formula & space group & functional & estimated band gap [eV] \\
\hline
C8H5ClN2O & P21/c & ML-HSE06 & 3.46 \\